Estimates for ideal, clean interfaces

formula	functional	remark	ideal work of separation [J m⁻²]
film of P6/mmm FeSn(0001) on R-3m GaGeTe(0001)	estimated r²SCAN+rVV10	this method failed a lab check: work of separation	0.52
film of Fm-3m LaTe(100) on P6/mmm ZrB2(10-11)	estimated r²SCAN+rVV10	-	2.12
film of Pmn2_1 Cu2CdSiSe4(110) on P2_1/c Ba3As14(010)	estimated r²SCAN+rVV10	-	0.56
film of P6_3/mmc Ru(10-11) on P2_1/c MoO2(010)	estimated r²SCAN+rVV10	-	2.6
Pt(111) on Ti-ended Ti2AlN(0001) (211 MAX structure)	estimated r²SCAN+rVV10	this method has passed no lab check, and failed one on pairs that react	6.56
film of Fd-3m ScNi2(111) on R-3m Pt2Te3(0001)	estimated r²SCAN+rVV10	-	1.96
P63/mmc Ta2GaC(0001) on R-3m Sr3P2O8(0001)	estimated r²SCAN+rVV10	this method failed a lab check: work of separation	0.48
Cmc21 Cs2S3(010) on R-3m NaTmS2(10-14)	estimated r²SCAN+rVV10	-	0.4
film of Pm-3m Ni3Si(110) on P4_2/mnm MgSb2O6(101)	estimated r²SCAN+rVV10	this method failed a lab check: work of separation	2
film of P6_3/mmc Mg(10-11) on Pm-3m SrHg(110)	estimated r²SCAN+rVV10	-	1.26
film of P2_1/m V2O5(001) on P-3m1 HfS2(0001)	estimated r²SCAN+rVV10	-	0.22
film of Pnma Ni2Ge(001) on Cmce FeSi2(010)	estimated r²SCAN+rVV10	this method failed a lab check: work of separation	3.43
Pm-3m BaMoO3(100) on Pm-3m ZrIr3(111)	estimated r²SCAN+rVV10	-	2.57
film of P6_3/mmc Ti2AlN(0001) on P4/mmm TaRu(101)	estimated r²SCAN+rVV10	-	4.92
film of R-3m PdCoO2(01-15) on P6_3/mmc LiNbO2(0001)	estimated r²SCAN+rVV10	this method failed a lab check: work of separation	1.96
film of R-3m Ba3V2O8(01-12) on F-43m CuBr(110)	estimated r²SCAN+rVV10	-	0.63